- Rh2Li10H7 [P-3m1]: ML-DFT-PBEsol volume per atom 9.57 Å3/atom